# Learned estimates of DFT results for materials that may not exist (not first-principles results)

| formula | space group | case | functional | remark | result |
|---|---|---|---|---|---|
| (010)-oriented monoclinic La$_2$NaSbO$_6$ surface | P2$_1$/c | from the bulk band edges | ML-r²SCAN | - | valence band maximum below the vacuum level 6.3 eV |
| cubic aluminum | Fm$\bar{3}$m | Si at infinite dilution | ML-r²SCAN | - | E$_{sol}$ relative to the pure solute element 0.7 eV |
| monoclinic SrAgC$_2$O$_6$ | C2/c | strontium-on-oxygen antisite ($\mathrm{Sr_{O}}$) | ML-r2SCAN with HSE06 band edges | further charges may be stable | (0/-) CTL above the VBM 1.6 eV |
| amorphous Al$_2$O$_3$-Y$_2$O$_3$-SiO$_2$ (molar ratio 51.3:16.8:31.9) | - | - | ML-r2SCAN+rVV10 | a learned potential made the glass | formation energy per atom -3.3 eV/atom |
| Zn3BeTe4 | P-43m | (310) surface | ML-r²SCAN | - | adsorption energy E$_{ads}$ of F at the r2SCAN level -0.3 eV |
| (10$\bar{1}$1)-oriented hexagonal Ni$_{13}$Gd$_3$B$_2$ surface | P6/mmm | - | ML-r²SCAN | - | E$_{surf}$ 2.1 J/m^2 |
| orthorhombic Al$_3$NiCu$_2$ | Pmmm | - | ML-r²SCAN | - | bulk modulus 144 GPa |
| amorphous Al84Si12Ti4 oxide | - | - | ML-r²SCAN | a learned potential made the glass | predicted band gap including tail states 3.3 eV |
| monoclinic LuReBWC$_2$ | C2 | - | ML-HSE06 | - | predicted E$_{gap}$ 0.0 eV |
| (010)-oriented monoclinic V$_{18}$Sc$_{12}$SiC$_{29}$ surface | C2/m | - | an ML model of the study of adsorption in HSE06 (starting from r2SCAN's structures) | - | CO adsorption energy (HSE06) -2.0 eV |
| orthorhombic MoTi$_{20}$Sc$_6$C$_{26}$ | Cmcm | - | ML-r²SCAN | - | bulk modulus 231 GPa |
| rhombohedral lithium hexafluorotantalate | R$\bar{3}$ | sulfur incorporated on the fluorine sublattice ($\mathrm{S_{F}}$) | ML-DD-RSH-CAM | further charges may be stable | (0/-) CTL above the VBM 8.3 eV |
| bilayer AgGaP2Se6 | - | - | ML-r2SCAN+rVV10 | this method failed a lab check | interlayer separation energy 0.27 J/m^2 |
| monoclinic Fe$_3$Zr$_4$La$_3$O$_{18}$ | C2 | - | ML-r2SCAN+U+rVV10 | - | shear modulus G 66 GPa |
| RuO$_2$(110)–monolayer PbI$_2$ interface | - | - | ML-r2SCAN+rVV10 | - | energy per unit area to separate the interface into unrelaxed slabs 0.3 J/m^2 |
| monoclinic TlAlCs$_5$Cl$_6$F$_4$ | P2 | - | ML-r2SCAN+rVV10 | - | shear modulus G 7 GPa |